Surrogate-model predictions

Os(0001)–Ca-terminated CaSnO3(010) (orthorhombic perovskite structure) interface | ML-predicted r2SCAN+rVV10 (remark: this method failed a lab check: a work of adhesion's change between two substrates) | interface separation energy 1.03 J/m2
P6/mmm AlB2(0001) on Pnma Ni2Ge(100) | ML-predicted r2SCAN+rVV10 | work of separation per unit area 3.09 J/m2
R-3m LiCoO2(10-14) on P-42m AgIn5Se8(001) | ML-predicted r2SCAN+rVV10 | work of separation per unit area 0.54 J/m2
CoSn2(100) grown on MoP(10-10) | ML-predicted r2SCAN+rVV10 | work of separation per unit area 1.49 J/m2
YSi(111) grown on GaBO3(10-11) | ML-predicted r2SCAN+rVV10 (remark: this method failed a lab check: work of separation) | work of separation per unit area 1.65 J/m2
AuSn(10-11) grown on HfS2(0001) | ML-predicted r2SCAN+rVV10 (remark: this method failed a lab check: work of separation) | work of separation per unit area 0.49 J/m2
AlPO4(0001) grown on ZnTiO3(0001) | ML-predicted r2SCAN+rVV10 | work of separation per unit area 1.99 J/m2
R-3m Bi2Te3(0001) on P21/m PbTi3O7(001) | ML-predicted r2SCAN+rVV10 | work of separation per unit area 0.29 J/m2